Surrogate-model predictions

{"formula": "Mo(110) coating on FeB-structured TiSi(210)", "xc": "ML-estimated r2SCAN+rVV10", "remark": "this method has passed no lab check, and failed one on pairs that react", "ideal work of separation [J/m^2]": 4.12}
{"formula": "Tl(0001) coating on δ-MoN-structured MoN(10−11)", "xc": "ML-estimated r2SCAN+rVV10", "remark": "this method has passed no lab check, and failed one on pairs that react", "ideal work of separation [J/m^2]": 1.58}
{"formula": "NiGe(011) on a ScSb(100) substrate", "xc": "ML-estimated r2SCAN+rVV10", "ideal work of separation [J/m^2]": 1.17}
{"formula": "LaSn3(100) on an InSe(0001) [P63/mmc] substrate", "xc": "ML-estimated r2SCAN+rVV10", "remark": "this method failed a lab check: work of separation", "ideal work of separation [J/m^2]": 0.69}